Values estimated by a neural network for possibly hypothetical materials (not first-principles results).

With ML-r2SCAN+rVV10 with HSE06 band edges, we obtain for TiSi2 (010) [Cmcm] on a BeF2 (10-11) substrate (remark: this method failed a lab check) an electron barrier height of 3.05 eV. Calculations on Pbam Ti9Se2(010) on F-43m CuCl(110) with ML-r2SCAN+rVV10 with HSE06 band edges (remark: this method failed a lab check) yield an electron barrier height of 1.01 eV. With ML-r2SCAN+rVV10 with HSE06 band edges, we obtain for Co2MnSn (110) on a Li3P (0001) substrate (remark: this method failed a lab check) an electron barrier height of 0.08 eV. Calculations on PrPt2 (100) on a MgRh2O4 (100) substrate with ML-r2SCAN+rVV10 with HSE06 band edges (remark: this method failed a lab check; 4f levels left out) yield an electron barrier height of 1.57 eV. Calculations on AcH2 (110) on a Ca2AsI (0001) substrate with ML-r2SCAN+rVV10 with HSE06 band edges (remark: this method failed a lab check) yield an electron barrier height of 0.28 eV. Calculations on Co2FeAl (110) on a monoclinic ZrO2 (110) substrate with ML-r2SCAN+rVV10 with HSE06 band edges (remark: this method failed a lab check) yield an electron barrier height of 1.68 eV. With ML-r2SCAN+rVV10 with HSE06 band edges, we obtain for P6/mmm ScB2(10-11) on Fm-3m CaO(100) (remark: this method failed a lab check) an electron barrier height of 1.75 eV. With ML-r2SCAN+rVV10 with HSE06 band edges, we obtain for ScPt3 (110) on an AlF3 (10-14) substrate (remark: this method failed a lab check) an electron barrier height of 3.67 eV. With ML-r2SCAN+rVV10 with HSE06 band edges, we obtain for Pm-3m ScAl3(110) on F-43m GaAs(110) (remark: this method failed a lab check) an electron barrier height of 0.83 eV. With ML-r2SCAN+rVV10 with HSE06 band edges, we obtain for TiRu (100) on an Ag2SiS3 (001) substrate (remark: this method failed a lab check) an electron barrier height of 0.83 eV. Calculations on Im-3m Fe(110) on Fd-3m CoAl2O4(100) with ML-r2SCAN+rVV10 with HSE06 band edges (remark: this method failed a lab check) yield an electron barrier height of 2.77 eV. With ML-r2SCAN+rVV10 with HSE06 band edges, we obtain for Ru5Si3 (010) on a TiO2 (112) [I4_1/amd] substrate (remark: this method failed a lab check) an electron barrier height of 0.25 eV. With ML-r2SCAN+rVV10 with HSE06 band edges, we obtain for Pd (110) on a hexagonal MoS2 (0001) substrate, coincidence cell 2 (remark: this method failed a lab check) an electron barrier height of 0.69 eV. Calculations on Cu (110) on a hexagonal MoS2 (0001) substrate with ML-r2SCAN+rVV10 with HSE06 band edges (remark: this method failed a lab check) yield an electron barrier height of 0.50 eV. Calculations on Pd3B (001) on an Ag2BaGeS4 (100) substrate, coincidence cell 2 with ML-r2SCAN+rVV10 with HSE06 band edges (remark: this method failed a lab check) yield an electron barrier height of 1.18 eV. Calculations on Pa-3 PdAs2(111) on C2/c YNbO4(22-1) with ML-r2SCAN+rVV10 with HSE06 band edges (remark: this method failed a lab check) yield an electron barrier height of 1.37 eV. Calculations on Cmcm FeAl6(001) on F-43m TiPtGe(110) with ML-r2SCAN+rVV10 with HSE06 band edges (remark: this method failed a lab check) yield an electron barrier height of 0.85 eV. Calculations on Pt2Ge3 (100) on a BaCO3 (100) substrate with ML-r2SCAN+rVV10 with HSE06 band edges (remark: this method failed a lab check) yield an electron barrier height of 2.94 eV. Calculations on Cmcm Y3Ge4(001) on Fm-3m CaSe(100) with ML-r2SCAN+rVV10 with HSE06 band edges (remark: this method failed a lab check) yield an electron barrier height of 0.68 eV. Calculations on Im-3m Na(110) on Fm-3m NaH(100) with ML-r2SCAN+rVV10 with HSE06 band edges (remark: this method failed a lab check) yield an electron barrier height of 1.55 eV. With ML-r2SCAN+rVV10 with HSE06 band edges, we obtain for HoAs (100) on a Ba2ZnP2 (110) [Ibam] substrate (remark: this method failed a lab check; 4f levels left out) an electron barrier height of 1.02 eV. Calculations on monoclinic MoO2 (10-1) on a K2S (111) substrate with ML-r2SCAN+rVV10 with HSE06 band edges (remark: this method failed a lab check) yield an electron barrier height of 2.88 eV. Calculations on V3B4 (001) on a LiF (100) substrate with ML-r2SCAN+rVV10 with HSE06 band edges (remark: this method failed a lab check) yield an electron barrier height of 4.17 eV. With ML-r2SCAN+rVV10 with HSE06 band edges, we obtain for PrPt2 (110) on a KCl (100) substrate (remark: this method failed a lab check; 4f levels left out) an electron barrier height of 1.59 eV. With ML-r2SCAN+rVV10 with HSE06 band edges, we obtain for R-3m Sb(01-15) on Fm-3m PbSe(100) (remark: this method failed a lab check) an electron barrier height of -0.06 eV. Calculations on CoGe (110) on a GaP (110) substrate with ML-r2SCAN+rVV10 with HSE06 band edges (remark: this method failed a lab check) yield an electron barrier height of 1.23 eV. Calculations on PtIn2 (111) on an AlSb (110) substrate with ML-r2SCAN+rVV10 with HSE06 band edges (remark: this method failed a lab check) yield an electron barrier height of 1.12 eV. Calculations on P-31c Ti6O(0001) on Fd-3m MgAl2O4(100) with ML-r2SCAN+rVV10 with HSE06 band edges (remark: this method failed a lab check) yield an electron barrier height of 2.45 eV. With ML-r2SCAN+rVV10 with HSE06 band edges, we obtain for NiSb (10-11) on an AgScO2 (0001) substrate (remark: this method failed a lab check) an electron barrier height of 2.15 eV. Calculations on P-6m2 MoP(10-11) on P3121 Te(10-10) with ML-r2SCAN+rVV10 with HSE06 band edges (remark: this method failed a lab check) yield an electron barrier height of 0.32 eV. With ML-r2SCAN+rVV10 with HSE06 band edges, we obtain for P42/mnm TaO2(110) on Ima2 Ca2Al2O5(110), fit 2 (remark: this method failed a lab check) an electron barrier height of 2.62 eV. With ML-r2SCAN+rVV10 with HSE06 band edges, we obtain for Im-3m K(100) on Pnma YF3(101) (remark: this method failed a lab check) an electron barrier height of 1.73 eV.